Machine-learning estimates, not calculations

Crystal & Space group & System & Method & Migration barrier [eV] \\
\hline
SiC & P63mc & In migration by the interstitial mechanism, 4H, charge +3 & ML-estimated HSE06 & 2.75 \\
cubic CaF$_2$ (calcium fluoride) & Fm$\bar{3}$m & vacancy-assisted diffusion of substitutional S on F sites, fluorite-type, q=-2 & ML-estimated HSE06 & 3.03 \\
cubic Y$_3$Al$_5$O$_{12}$ (yttrium aluminum garnet) & Ia$\bar{3}$d & Br interstitial migration, garnet, q=-1 & ML-r2SCAN & 1.09 \\
cubic Au (gold) & Fm$\bar{3}$m & vacancy-assisted diffusion of substitutional Y on Au sites, fcc & surrogate r2SCAN & 1.16 \\
hexagonal BeO (beryllia) & P6$_3$mc & Cu interstitial migration, wurtzite, q=-1 & ML-estimated r2SCAN & 0.65 \\
monoclinic Al$_2$O$_3$ (aluminum oxide) & C2/m & vacancy-assisted diffusion of substitutional Nb on Al sites, θ-phase, q=-1 & ML-HSE06 & 2.84 \\
hexagonal TaN (tantalum mononitride) & P$\bar{6}$m2 & vacancy-assisted diffusion of substitutional Br on N sites, WC-type & ML-r2SCAN & 4.88 \\
cubic CdTe (cadmium telluride) & F$\bar{4}$3m & vacancy-assisted diffusion of substitutional B on Cd sites, zinc-blende, q=-1 & estimated r2SCAN & 2.07 \\
cubic Y$_2$O$_3$ (yttria) & Ia$\bar{3}$ & Ar interstitial migration, bixbyite, q=0 & ML-r2SCAN & 1.31 \\
cubic ZnTe (zinc telluride) & F$\bar{4}$3m & vacancy-assisted diffusion of substitutional Mo on Zn sites, zinc-blende, q=0 & estimated HSE06 & 1.67 \\
tetragonal SnO$_2$ (stannic oxide) & P4$_2$/mnm & Te interstitial migration, rutile, q=+2 & ML-estimated r2SCAN & 0.98 \\
orthorhombic HfO$_2$ (hafnia) & Pca2$_1$ & Ru interstitial migration, polar orthorhombic, q=0 & ML-predicted HSE06 & 1.92 \\